Machine-learning estimates, not calculations

According to ML-estimated r2SCAN+rVV10, the L12 VRh3(100)/β-NaN3(11-20) interface (remark: this method failed a lab check: work of separation) has a work of separation of 1.16 J/m².
According to ML-estimated r2SCAN+rVV10, the phase III KNO3(11-20)/hexagonal LiO(0001) interface has a work of separation of 0.81 J/m².
At the ML-estimated r2SCAN+rVV10 level, the hexagonal Co(0001)/monoclinic TaON(11-1) interface (remark: this method failed a lab check: work of separation) shows a work of separation of 2.06 J/m².
According to ML-estimated r2SCAN+rVV10, the cubic SrTl(110)/hexagonal CaIn2P2(10-10) interface (remark: this method failed a lab check: work of separation) has a work of separation of 0.78 J/m².
According to ML-estimated r2SCAN+rVV10, the orthorhombic SrRuO3(010)/tetragonal AlGaAs2(112) [zincblende (110)] interface (remark: this method failed a lab check: work of separation) has a work of separation of 1.38 J/m².
According to ML-estimated r2SCAN+rVV10, Fm-3m Ag(110) on P213 RuSi(110) (remark: this method failed a lab check: work of separation) has a work of separation of 2.21 J/m².
According to ML-estimated r2SCAN+rVV10, the Ru(0001)–HfSi2(111) interface (remark: this method has passed no lab check, and failed one on pairs that react) has a work of separation of 4.78 J/m².
According to ML-estimated r2SCAN+rVV10, the Bi(0001)–O-ended PtCoO2(0001) interface (remark: this method has passed no lab check, and failed one on pairs that react) has a work of separation of 1.51 J/m².
According to ML-estimated r2SCAN+rVV10, the L12 ScRh3(100)/TaN(10-10) (P-6m2) interface has a work of separation of 3.09 J/m².
According to ML-estimated r2SCAN+rVV10, the Cu3Au-type PaIr3(110)/tetragonal Sn(100) interface has a work of separation of 3.61 J/m².
At the ML-estimated r2SCAN+rVV10 level, the orthorhombic ScGe2(021)/cubic NiAl(110) interface shows a work of separation of 2.42 J/m².
At the ML-estimated r2SCAN+rVV10 level, the rhombohedral YOF(0001)/trigonal BaZnO2(10-10) interface shows a work of separation of 0.89 J/m².